Estimates, from a fitted model

ML-estimated heat of formation [eV per atom]:
Al3Fe: -0.28
Li16.42Si3.6Ge0.4: -0.25
H4O4PRe: -1.31
ScI3: -1.40
ErSi3Pd (Cmmm, orthorhombic): -0.67
Ge12La7Rh17: -0.90
Ag8SnTe6: -0.17
CoH2NO5: -0.76
Bi2Ni: -0.02
Ti4Sn: -0.30
SrPd3: -0.47